Estimates from a network trained on simulations for materials that may not exist (not calculations):

According to ML-r2SCAN, Nb2V3Mo3 [I4/mmm, #139] has a formation energy of -0.07 eV per atom.

According to ML-PBEsol, Zr4GaP2 [Cmcm] has a phonon-limited resistivity at 300 K of 55 μΩ cm.